amorphous As13Te6Se69S12 was studied in ML-r²SCAN+D3 (remark: a learned potential made the glass), where its formation energy equals 0.06 eV/atom.
Within ML-r²SCAN+D3, amorphous Ge18Ga8Se47Te27 (remark: a learned potential made the glass) is found to have a formation energy of -0.15 eV/atom.
Within ML-r²SCAN, a-Si-Sc-Sr-O-N (cation ratio Si:Sc:Sr = 56:38:6, N/(N+O) = 0.23) (remark: a learned potential made the glass) is found to have a formation energy of -2.77 eV/atom.
Within ML-r²SCAN+D3, a-Ge–As–Te–Se (42 at.% Ge, 8 at.% As, 44 at.% Te and 6 at.% Se) (remark: a learned potential made the glass) is found to have a formation energy of 0.05 eV/atom.
a-Si–As–Se–S (14 at.% Si, 39 at.% As, 20 at.% Se and 27 at.% S) was studied in ML-r²SCAN+D3 (remark: a learned potential made the glass), where its formation energy equals -0.20 eV/atom.
a-Ge–As–Sb–S (6 at.% Ge, 18 at.% As, 5 at.% Sb and 71 at.% S) was studied in ML-r²SCAN+D3 (remark: a learned potential made the glass), where its formation energy equals -0.08 eV/atom.
Within ML-r²SCAN+D3, a-Ge–Sb–Te–Se (33 at.% Ge, 7 at.% Sb, 28 at.% Te and 32 at.% Se) (remark: a learned potential made the glass) is found to have a formation energy of -0.06 eV/atom.
a-SiTaTiOx (Si:Ta:Ti = 67:18:15) was studied in ML-r²SCAN (remark: a learned potential made the glass), where its formation energy equals -2.94 eV/atom.
amorphous Ge20Sb13Se67 was studied in ML-r²SCAN+D3 (remark: a learned potential made the glass), where its formation energy equals -0.17 eV/atom.
a-Ga–Ge–Se (4 at.% Ga, 20 at.% Ge and 76 at.% Se) was studied in ML-r²SCAN+D3 (remark: a learned potential made the glass), where its formation energy equals -0.14 eV/atom.
amorphous silicon aluminum titanium oxide (Al/(Si+Al+Ti) = 0.19, Ti/(Si+Al+Ti) = 0.04) was studied in ML-r²SCAN (remark: a learned potential made the glass), where its formation energy equals -2.95 eV/atom.
Within ML-r²SCAN+D3, a-Si–Sb–Te–Se (15 at.% Si, 32 at.% Sb, 5 at.% Te and 48 at.% Se) (remark: a learned potential made the glass) is found to have a formation energy of -0.20 eV/atom.